Estimates from a network trained on simulations for real and hypothetical materials (not calculations)

Calculations on ZrBa$_{2}$O$_{4}$ in Pbam with ML-r2SCAN yield an electronic permittivity by r2SCAN of 4.07.

Calculations on HgCd4ZnTe2Se4 in I-4 with ML-r2SCAN and r2SCAN+rVV10 yield an electronic permittivity of 7.78.